Neither calculated nor measured, every value below is a machine-learned model's estimate of what the named method would find. Some random noise has been added.

Based on surrogate r2SCAN, the segregation energy for the VGe2/SiGe(110) heterointerface hosting S at a site normally held by Si (remark: an idealized interface) is estimated at about -2.5 eV.
According to surrogate HSE06, the pair dissociation energy (energy needed to split the neutral pair into isolated neutral defects) for the first-neighbour pair formed by Zn at an interstitial site and a substitutional Hf atom in C equals 3.1 eV.
The surrogate r2SCAN+rVV10 work of adhesion (energy per area to part the interface into relaxed surfaces, leaving the impurity where the energy is lower) for the Nb(110)-on-rock salt-type LiF(110) interface carrying F at a coverage of 0.44 ML (remark: this method failed a lab check: a work of adhesion's change between two substrates) is 0.5 J/m².
For the incremental interstitial binding energy for a single C interstitial held at the dopant-decorated vacancy Te3V in Ge (Fd-3m) (remark: all defects neutral), the surrogate HSE06 value is 1.09 eV.
With surrogate r2SCAN+rVV10, the work of separation (relaxed, with the impurity staying on whichever surface gives the lower energy) for a film of Fe(110) on α-MoB-type MoB(112) with 0.30 ML of Cl at the interface (remark: this method has passed no lab check, and failed one on pairs that react) is 0.8 J/m².
Surrogate HSE06 pair binding energy for a single Pt interstitial directly beside the As-on-O substitution in rutile SnO2 (remark: all defects neutral): 3.2 eV.
The surrogate r2SCAN+rVV10 number for the work of separation (relaxed separated slabs minus the joined interface, per unit area, with the impurity on its preferred side) of the Zn(0001)/CrB-type NbB(111) interface after the addition of 2.4 atoms of Cl per square nanometre (remark: this method has passed no lab check, and failed one on pairs that react) is 1.7 J/m2.
Surrogate r2SCAN interface segregation energy (lowest-energy interface site minus semiconductor bulk site) for the Nb5Si3/Ge(001) interface with one Si atom in place of a host Ge atom (remark: an idealized interface): about 0.02 eV.
In the case of Mg at a site normally held by Ge sitting between the ZrSi2 film and the Ge(110) surface (remark: an idealized interface), the interfacial segregation energy (energy at the preferred interface site, taking the semiconductor interior as zero) from surrogate r2SCAN is -1.4 eV.
